Compound	Theory	Remark	Schottky barrier height for electrons [eV]
single-layer Sb2Te3 supported on ZrN (100)	ML-r2SCAN+rVV10 with HSE06 band edges	this method failed a lab check	-0.44
single-layer BiOBr supported on VTe2	ML-r2SCAN+rVV10 with HSE06 band edges	this method failed a lab check	-0.01
single-layer MoTe2 supported on Re (10-10)	ML-r2SCAN+rVV10 with HSE06 band edges	this method failed a lab check	0.69
single-layer PdSe2 supported on NiSi2 (110)	ML-r2SCAN+rVV10 with HSE06 band edges	this method failed a lab check	0.96